Machine-learning estimates, not calculations

compound	symmetry	system	functional	remark	transition level above valence band (+1/0) [eV]
ordered Hf0.5Zr0.5O2	Pc, no. 7	Sc-for-Hf substitution neighboring a Ti-for-Zr substitution (Sc_Hf–Ti_Zr), ordered arrangement of the alloy atoms	ML-HSE	shallow levels aren't counted	0.62